{"formula": "amorphous SiO2–HfO2 dielectric stack incorporating a layer of Dy–Y–O with cation fractions of 75% Dy and 25% Y", "xc": "ML-r2SCAN meta-GGA", "remark": "a learned potential made the glass; this method failed a lab check; the HfO2 is largely crystalline", "ΔV_th [V]": -0.388}
{"formula": "amorphous SiO2/HfO2 with an oxide layer of 50% Li and 50% Sm", "xc": "ML-r2SCAN meta-GGA", "remark": "a learned potential made the glass; this method failed a lab check; the HfO2 is largely crystalline", "ΔV_th [V]": -0.702}
{"formula": "amorphous SiO2–HfO2 dielectric stack incorporating a layer of Ti–Yb–O with cation fractions of 75% Ti and 25% Yb", "xc": "ML-r2SCAN meta-GGA", "remark": "a learned potential made the glass; this method failed a lab check; the HfO2 is largely crystalline", "ΔV_th [V]": -0.066}
{"formula": "amorphous SiO2–HfO2 dielectric stack incorporating a layer of Ba–Sr–O with cation fractions of 75% Ba and 25% Sr", "xc": "ML-r2SCAN meta-GGA", "remark": "a learned potential made the glass; this method failed a lab check; the HfO2 is largely crystalline", "ΔV_th [V]": -1.325}
{"formula": "amorphous SiO2/HfO2 with an oxide layer of 50% Lu and 50% Nd", "xc": "ML-r2SCAN meta-GGA", "remark": "a learned potential made the glass; this method failed a lab check; the HfO2 is largely crystalline", "ΔV_th [V]": -0.415}
{"formula": "amorphous SiO2/HfO2 with an oxide layer of 50% Ag and 50% Ra, at 3.6×10¹⁴ cations/cm²", "xc": "ML-r2SCAN meta-GGA", "remark": "a learned potential made the glass; this method failed a lab check; the HfO2 is largely crystalline", "ΔV_th [V]": -1.214}
{"formula": "amorphous SiO2–HfO2 dielectric stack incorporating a layer of C–Sc–O with cation fractions of 50% C and 50% Sc", "xc": "ML-r2SCAN meta-GGA", "remark": "a learned potential made the glass; this method failed a lab check; the HfO2 is largely crystalline", "ΔV_th [V]": -0.308}